Estimates from a network trained on simulations for real and hypothetical materials

* La2Ni6GaSi (C2/m): ML-r²SCAN incompressibility 120 GPa
* BaSiF6 (R-3m), Al_Si: ML-HSE (remark: further charges may be stable) ε(0/-) − E_v 1.40 eV
* BiN (F-43m): ML-r²SCAN isotopically pure average lattice thermal conductivity at room temperature (r2SCAN, BTE) 13.8 W/m·K
* amorphous HfO2 covered by CoRh: ML-r²SCAN (remark: a learned potential made the glass) unrelaxed work of separation 1.85 J m⁻²
* CdSiN2 (R-3m), (01-12) slab, from the bulk band edges: ML-r²SCAN VBM depth below vacuum 4.60 eV
* amorphous Si14Ge11Te75: an ML model of a learned potential mass density (ρ) 4.93 g/cm^3
* Fe66Zr10B24 amorphous alloy: ML-r²SCAN (remark: a learned potential made the glass) formation energy per atom (E_form) -0.04 eV per atom
* amorphous Si85B15 oxide: ML-r2SCAN with HSE06's shift (remark: a learned potential made the glass; this method failed a lab check) predicted band gap energy by the Tauc method 8.21 eV